Within ML-r2SCAN, La2Ir3PdGa4 [P-4m2] is found to have a universal anisotropy index of 0.41. Cs2Cu2ThS5 [C2/m] was studied in ML-HSE06, where its electronic polarisability equals 37.0 Å³ per formula unit.